Surrogate-model predictions for known or invented materials (not simulated directly)

Crystal & Method & Energy per unit area to separate the interface into unrelaxed slabs [J m-2] \\
\hline
ML BiOI in contact with PdBi₂ & ML-r²SCAN+rVV10 & 0.29 \\
monolayer phosphorene on Ir(100) & ML-r²SCAN+rVV10 & 4.62 \\